Machine-learning estimates, not calculations

1. monoclinic BaBiO3(10-1)/half-Heusler LiAlGe(110): ML-predicted r²SCAN+rVV10 ideal work of separation (W_sep) 2.8 J m⁻²
2. delafossite PtCoO2(0001)/rhombohedral Zr3O(10-11): ML-predicted r²SCAN+rVV10 ideal work of separation (W_sep) 6.2 J m⁻²
3. TaN(10-11) (P-62m)/trigonal SiTe2(01-11): ML-predicted r²SCAN+rVV10 ideal work of separation (W_sep) 1.6 J m⁻²
4. orthorhombic SrNbO3(100)/orthorhombic YSi(111): ML-predicted r²SCAN+rVV10 ideal work of separation (W_sep) 1.7 J m⁻²
5. B2 TiTc(100)/orthorhombic LaRh(010): ML-predicted r²SCAN+rVV10 ideal work of separation (W_sep) 2.6 J m⁻²
6. hexagonal CaIn2P2(10-12)/orthorhombic RbO(001): ML-predicted r²SCAN+rVV10 ideal work of separation (W_sep) 0.4 J m⁻²
7. tetragonal MoO2(100)/monoclinic HfS3(001): ML-predicted r²SCAN+rVV10 (remark: this method failed a lab check: work of separation) ideal work of separation (W_sep) 0.2 J m⁻²
8. tetragonal CoSn2(101)/cubic ScSb(100): ML-predicted r²SCAN+rVV10 ideal work of separation (W_sep) 1 J m⁻²
9. I41md TaAs(001) on Pca21 HfO2(100): ML-predicted r²SCAN+rVV10 (remark: this method failed a lab check: work of separation) ideal work of separation (W_sep) 1.2 J m⁻²
10. cubic ScB12(110)/hexagonal Ti2GaC(0001): ML-predicted r²SCAN+rVV10 ideal work of separation (W_sep) 5.6 J m⁻²
11. post-perovskite CaPtO3(001)/orthorhombic AlGaN2(010) [wurtzite (10-10)]: ML-predicted r²SCAN+rVV10 ideal work of separation (W_sep) 1.8 J m⁻²
12. bcc Nb(100)/orthorhombic antiperovskite Ca3AsN(100): ML-predicted r²SCAN+rVV10 (remark: this method failed a lab check: work of separation) ideal work of separation (W_sep) 1.7 J m⁻²